Output of a DFT surrogate for known or invented materials.

At the ML-r2SCAN level, triclinic SrGa2(P2O7)2 in P-1 shows a static permittivity of 8.
According to ML-r2SCAN, orthorhombic La2TiO5 in Pnma has a static permittivity of 25.
According to ML-r2SCAN, monoclinic Rb3NaPbO4 in P21/c has a static permittivity of 9.
According to ML-r2SCAN, Ba5BeTa24O66 in P1 has a static permittivity of 40.